Properties predicted by machine learning for real and hypothetical materials:

ML-r2SCAN+rVV10 with HSE06 band edges gives an Ag(100) contact to PdS2 monolayer (remark: this method failed a lab check) an electron injection barrier of 0.45 eV.
ML-r2SCAN+rVV10 gives SrAs [Fm-3m] a bulk modulus B_0 of 42.2 GPa.
ML-r2SCAN+rVV10 predicts that orthorhombic Cs2S(001) deposited on trigonal CaCd2P2(10-11), coincidence cell 3 (remark: this method failed a lab check) has an interfacial work of separation of 0.47 J m⁻².
ML-r2SCAN+rVV10 predicts that a (10-1)-oriented Ge2HgC surface [Pm] has a surface formation energy of 0.61 J m⁻².
ML-DFT (r2SCAN) gives the a-SiO2/a-HfO2 heterostructure with a ternary oxide interlayer of 75 cation% Ga and 25 cation% Ag (remark: a learned potential made the glass; this method failed a lab check; the HfO2 is largely crystalline) a shift in threshold voltage of -0.334 V.
ML-DFT (r2SCAN) predicts that Ru5Ga4Ag [P4/mmm] has a bulk modulus B_0 of 212 GPa.
ML-r2SCAN+rVV10 gives bilayer Ta3SiTe6 (remark: this method failed a lab check) a work of adhesion of 0.362 J m⁻².
ML-DFT (r2SCAN) gives a (103)-oriented SiO2 surface [I-4] a surface formation energy of 1.65 J m⁻².
ML-r2SCAN+rVV10 gives amorphous S20Se80 (remark: a learned potential made the glass) an energy of formation ΔE_f of 0.10 eV/atom.
ML-r2SCAN+rVV10 with HSE06 band edges gives Mo(110) on LaInO3(001) (orthorhombic perovskite structure) an electron injection barrier of 0.83 eV.
ML-DFT (r2SCAN) predicts that a (100)-oriented GaFeBi2O6 surface [P1] has an ionization potential (IP) of 5.46 eV.
ML-r2SCAN with HSE06's shift predicts that melt-quenched amorphous silicon zirconium boron calcium oxynitride (Zr/(Si+Zr+B+Ca) = 0.09, B/(Si+Zr+B+Ca) = 0.06, Ca/(Si+Zr+B+Ca) = 0.05, N/(N+O) = 0.82) (remark: a learned potential made the glass; this method failed a lab check) has an estimated Tauc gap of 3.63 eV.